Learned estimates of DFT results for real and hypothetical materials (not first-principles results)

PdRu$_{3}$O$_{8}$ [Immm, no. 71] | ML-r²SCAN | mean linear thermal expansion at 300 K: 4.8 ppm/K
Nb$_{2}$ZrBi [P6$_{3}$/mmc, no. 194] | ML-r²SCAN | mean linear thermal expansion at 300 K: 8.5 ppm/K
CaCo$_{5}$ [C2/m, no. 12] | ML-r²SCAN | mean linear thermal expansion at 300 K: 13.1 ppm/K
TlInP$_{2}$ [P-4m2, no. 115] | ML-r²SCAN+rVV10, quasi-harmonic to first order | mean linear thermal expansion at 300 K by r2SCAN: 4.8 10⁻⁶/K
MgHo$_{2}$O$_{4}$ [Pnma, no. 62] | ML-r²SCAN | mean linear thermal expansion at 300 K: 8.3 ppm/K
La6Mg23Bi [Fm-3m] | ML-r²SCAN, quasi-harmonic to first order | mean linear thermal expansion at 300 K by r2SCAN: 16.0 10⁻⁶/K
MnAgPb6 [P4/m] | ML-r²SCAN | mean linear thermal expansion at 300 K: 23.2 ppm/K
SrP$_{2}$Si$_{2}$ [I4/mmm, no. 139] | ML-r²SCAN | mean linear thermal expansion at 300 K: 15.5 ppm/K
Ge5S7 [P-1] | ML-r²SCAN+rVV10, quasi-harmonic to first order | mean linear thermal expansion at 300 K by r2SCAN: 14.9 10⁻⁶/K
Mg$_{3}$AlTeC$_{2}$ [P2$_{1}$/m, no. 11] | ML-r²SCAN | mean linear thermal expansion at 300 K: 11.7 ppm/K
KNa$_{4}$Ba$_{4}$(AsO$_{4}$)$_{4}$F [I-4, no. 82] | ML-r²SCAN, quasi-harmonic to first order | mean linear thermal expansion at 300 K by r2SCAN: 18.7 10⁻⁶/K
TmTaO4 [C2/c] | ML-r²SCAN | mean linear thermal expansion at 300 K: 8.2 ppm/K
Sr$_{5}$Sn$_{2}$Se$_{6}$ [P-3m1, no. 164] | ML-r²SCAN+rVV10, quasi-harmonic to first order | mean linear thermal expansion at 300 K by r2SCAN: 13.2 10⁻⁶/K
Mg$_{8}$Rh$_{4}$B [Fd-3m, no. 227] | ML-r²SCAN | mean linear thermal expansion at 300 K: 11.4 ppm/K
Y$_{2}$Rh$_{4}$Zn$_{2}$B [I4/mmm, no. 139] | ML-r²SCAN, quasi-harmonic to first order | mean linear thermal expansion at 300 K by r2SCAN: 10.1 10⁻⁶/K
CaP$_{2}$ [P4$_{3}$2$_{1}$2, no. 96] | ML-r²SCAN, quasi-harmonic to first order | mean linear thermal expansion at 300 K by r2SCAN: 11.5 10⁻⁶/K
Co$_{2}$Ni$_{6}$Bi$_{6}$Pt$_{5}$ [P-31m, no. 162] | ML-r²SCAN, quasi-harmonic to first order | mean linear thermal expansion at 300 K by r2SCAN: 14.7 10⁻⁶/K
Ta$_{2}$Nb$_{3}$C$_{4}$ [C2/m, no. 12] | ML-r²SCAN, quasi-harmonic to first order | mean linear thermal expansion at 300 K by r2SCAN: 5.1 10⁻⁶/K
Y$_{7}$ZrC$_{4}$N$_{16}$ [P-1, no. 2] | ML-r²SCAN, quasi-harmonic to first order | mean linear thermal expansion at 300 K by r2SCAN: 7.8 10⁻⁶/K
CsAlSi$_{16}$ [Fd-3m, no. 227] | ML-r²SCAN, quasi-harmonic to first order | mean linear thermal expansion at 300 K by r2SCAN: 5.3 10⁻⁶/K
Ca$_{2}$Lu$_{2}$BiIrO$_{6}$ [P3m1, no. 156] | ML-r²SCAN | mean linear thermal expansion at 300 K: 7.8 ppm/K
TiAlB$_{3}$ [R-3m, no. 166] | ML-r²SCAN, quasi-harmonic to first order | mean linear thermal expansion at 300 K by r2SCAN: 7.2 10⁻⁶/K
ReNiAlSi2 [I4mm] | ML-r²SCAN, quasi-harmonic to first order | mean linear thermal expansion at 300 K by r2SCAN: 7.8 10⁻⁶/K
Zn$_{2}$BeSnS$_{4}$ [I-42m, no. 121] | ML-r²SCAN, quasi-harmonic to first order | mean linear thermal expansion at 300 K by r2SCAN: 9.5 10⁻⁶/K
Sr2Pm10Si7 [C2/c] | ML-r²SCAN | mean linear thermal expansion at 300 K: 10.2 ppm/K
CaMg2Ru9 [R-3m] | ML-r²SCAN, quasi-harmonic to first order | mean linear thermal expansion at 300 K by r2SCAN: 8.3 10⁻⁶/K
Ga3Al4 [R-3m] | ML-r²SCAN | mean linear thermal expansion at 300 K: 21.0 ppm/K
Ag$_{2}$InGaTe$_{4}$ [I-4, no. 82] | ML-r²SCAN+rVV10, quasi-harmonic to first order | mean linear thermal expansion at 300 K by r2SCAN: 6.6 10⁻⁶/K
TiNiP$_{2}$ [Pnma, no. 62] | ML-r²SCAN, quasi-harmonic to first order | mean linear thermal expansion at 300 K by r2SCAN: 10.5 10⁻⁶/K
silver gallium sulfide [I-42d, no. 122] | ML-r²SCAN | mean linear thermal expansion at 300 K: 7.0 ppm/K
MgCd$_{11}$Ga$_{14}$Se$_{33}$ [R3, no. 146] | ML-r²SCAN | mean linear thermal expansion at 300 K: 7.4 ppm/K
ScNi$_{6}$Pb$_{4}$ [R-3m, no. 166] | ML-r²SCAN, quasi-harmonic to first order | mean linear thermal expansion at 300 K by r2SCAN: 18.1 10⁻⁶/K